Compound & Space group & System & Functional & Result \\
\hline
Mg$_{4}$Se$_{3}$S & Pmn2$_{1}$ & at 300 K & ML-r2SCAN+rVV10 & median relaxation time τ of the heat carriers 53 ps \\
Mg$_{8}$B$_{3}$H$_{3}$O$_{11}$ & P3 & at 300 K & ML-r2SCAN meta-GGA & C$_{V}$ per unit volume 2.66 MJ/(m³ K) \\
orthorhombic Gd$_{3}$GaO$_{6}$(110)/monoclinic yttrium orthosilicate (11-1) interface & - & - & ML-r2SCAN+rVV10 & dipole-induced potential shift at the interface -0.46 eV \\
BaSrCuSi & R3m & - & ML-r2SCAN meta-GGA & imaginary part of the interband dielectric function at 5 eV 3.95 \\
LaNCaO6 & C2 & - & ML-r2SCAN meta-GGA & estimated minimum direct energy gap 2.10 eV \\
Sr$_{3}$Al$_{5}$ & Cmcm & - & ML-r2SCAN meta-GGA & bare intraband plasma frequency ħω_p 2.58 eV \\
YFe$_{3}$Al$_{2}$ & P6/mmm & - & ML-r2SCAN meta-GGA & elastic stiffness C12 62 GPa \\
Mn$_{2}$NiSb & Pmn2$_{1}$ & - & ML-r2SCAN meta-GGA & N(E$_{F}$) 0.447 per eV per atom \\
Mg32FePt16Ti15 & Fmm2 & - & ML-r2SCAN meta-GGA & cohesive energy per atom 4.05 eV/atom \\
Y$_{3}$NbBi$_{4}$C$_{12}$N$_{4}$ & P-1 & - & ML-r2SCAN meta-GGA & largest phonon band gap 948 cm-1 \\
Ca$_{3}$Pd$_{6}$PtB$_{2}$ & R-3m & - & ML-r2SCAN meta-GGA & DOS at the Fermi level (SOC included) 0.182 per eV per atom \\
Ir$_{2}$Ni$_{2}$Rh & C2/m & - & ML-r2SCAN meta-GGA & d ln M/d ln V 7.50 \\
C$_{11}$H$_{12}$N$_{2}$S & P-1 & - & ML-HSE06 hybrid DFT & estimated minimum direct energy gap 3.87 eV \\
RuRh$_{6}$Pd & P4/mmm & - & ML-r2SCAN meta-GGA & resistivity × MFP along the best axis 5.15 ×10⁻¹⁶ Ω m² \\
K$_{2}$CdO$_{2}$ & P2$_{1}$/c & - & ML-r2SCAN meta-GGA & electron DOS mass m$_{de}$ 0.39 m_0 \\
Ba$_{2}$LaVO$_{6}$ & Fm-3m & - & ML-r2SCAN + spin-orbit coupling & spin-splitting parameter α of the valence band 0.0000 eV Å \\